# Surrogate-model predictions for possibly hypothetical materials

| compound | symmetry | functional | estimated band gap [eV] |
|---|---|---|---|
| Sc3Ge5B2 | P4/mbm, tetragonal | ML-r2SCAN | 0.00 |
| Sr2Ir3Al9 | Cmcm, orthorhombic | ML-r2SCAN | 0.00 |
| Ti4GaPb | P4/mmm, tetragonal | ML-r2SCAN | 0.00 |
| Sc4TaTe2S7 | Pmc2_1, orthorhombic | ML-r²SCAN+rVV10 | 0.00 |
| Mg2Ni3Sn | R-3m, rhombohedral | ML-r2SCAN | 0.00 |
| Rb2Na9LiAl2As6 | P1, triclinic | ML-r2SCAN | 1.12 |
| Sr5Li2AlZnGa | I-4m2, tetragonal | ML-r2SCAN | 0.00 |
| Cs2OsN2Cl4 | I4/mmm, tetragonal | ML-r²SCAN+rVV10 | 2.22 |